Machine-learning estimates for known or invented materials (not first-principles results)

ML-DFT (r2SCAN) gives ZnNi<sub>2</sub>P<sub>4</sub> in C2/m, #12 a plasma frequency of 4.21 eV.
ML-DFT (r2SCAN) predicts that the amorphous SiO<sub>2</sub>/HfO<sub>2</sub> interface modified by an oxide layer of 50 at.% Dy and 50 at.% In on a cation basis (remark: a learned potential made the glass; this method failed a lab check; the HfO2 is largely crystalline) has a threshold shift of -0.249 V.